| Formula | Symmetry | Method | Young's modulus [GPa] |
|---|---|---|---|
| Mg18SrSe6S13 | R-3, no. 148 | ML-r2SCAN+rVV10 | 120 |